Compound, Space group, Functional, Remark, Estimated band-gap energy [eV]
C4H18CaCl2O8, No. 15, ML-G0W0 with spin-orbit coupling, -, 8.81
CsTbBiBr6, P21/c, ML-HSE06, 4f levels left out, 1.81
Ho2SiO4S, Pbcm, ML-HSE06, 4f levels left out, 3.92
CsRbS2, No. 62, ML-HSE06, -, 2.93
Ni3P4O12F2, R-3m, ML-DD-r2SCANH with spin-orbit coupling, -, 7.79
Zr8SnSi7O32, No. 82, ML-HSE06, -, 5.74
SrRhIrC2, No. 129, ML-HSE06, -, 0.00
Ag4Fe2InAlO8, No. 12, ML-HSE06, -, 2.29
Ge4SiS6, No. 9, an ML model of an optimally tuned hybrid with spin-orbit coupling, -, 2.55
K2NaZnF6, No. 225, ML-HSE06, -, 0.00
Sm2Ti2SeSO5, No. 139, an ML model of an optimally tuned hybrid with spin-orbit coupling, 4f levels left out, 1.76
MgPtSc2O6, No. 147, ML-HSE06, -, 4.20